Surrogate-model predictions

Within estimated r2SCAN+rVV10, an AlP (110)/AgAuF$_{4}$ (110) junction is found to have a work of separation of 1.23 J/m^2.